Estimates from a network trained on simulations for materials that may not exist

Formula & Space group & Theory & Result \\
\hline
U₉Cu₁₀GeSb₁₉ & R3m & ML-r²SCAN & rms Fermi velocity 3.11 ×10⁵ m/s \\
Cd₄Te₂SeS & I4̄2m & ML-r2SCAN+rVV10 shifted to the HSE06 gap & refractive index at long wavelengths 2.57 \\